Rough figures, taken from calculations and perturbed at random

approximate r²SCAN run on GeO2 [P3121], Hf migration by the interstitial mechanism, α-quartz, charge +2 (remark: The program warned of excitonic_instability at the lowest form or on the highest hop, so an electronic state may not be the lowest; At the highest saddle the closed shell isn't the lowest electronic state) finished: migration barrier Em in the [0 0 1] direction = 2.7 eV
approximate r²SCAN run on monoclinic zirconium dioxide [P21/c, #14], migration of the Al_Zr–Va_Zr pair, q = -5 (remark: The guest and the vacancy have formal charges of one sign, so they may repel, and be kept together only by the definition) finished: migration barrier Em in the [0 0 1] direction = 1.75 eV
approximate r²SCAN run on MgO (magnesia), Sn hopping between interstitial positions, q = +2 finished: 3D migration barrier = 1.56 eV
approximate HSE06 run on GaP [F-43m], Cr migration by the interstitial mechanism, zinc-blende, charge +1, unpaired electrons: 5 finished: 3D migration barrier = 0.68 eV
approximate r²SCAN run on Sc2O3 [Ia-3], Fe migration by the vacancy mechanism, bixbyite, on Sc's site, paired with a vacancy of Sc, charge -3, unpaired electrons: 5 finished: 3D migration barrier = 2.55 eV
approximate r²SCAN run on orthorhombic yttrium trifluoride [Pnma, #62], Ge hopping between interstitial positions, q = +4 finished: migration barrier Em in the [0 1 0] direction = 2.24 eV
approximate r²SCAN run on rutile stannic oxide [P42/mnm, #136], Co hopping between interstitial positions, q = +3 (remark: At the highest saddle the closed shell isn't the lowest electronic state; If the spin changes on the way, to 2 unpaired electrons, the barrier in r2SCAN could be as low as 1.11 eV; If the spin changes on the way, to 2 unpaired electrons, the barrier in HSE06 could be as low as 0.92 eV; If the spin changes on the way, to 4 unpaired electrons, the barrier in r2SCAN in the smaller cell could be as low as 1.18 eV) finished: migration barrier Em in the [0 0 1] direction = 3.21 eV
approximate HSE06 run on hexagonal lanthana [P-3m1, #164], Be hopping between interstitial positions, q = +2 (remark: The lowest form's or the saddle's largest moves, in the smaller cell and then in HSE06, add up to over 0.8 Å, so HSE06's value is less sure) finished: E_mig within the (0 0 1) plane = 0.4 eV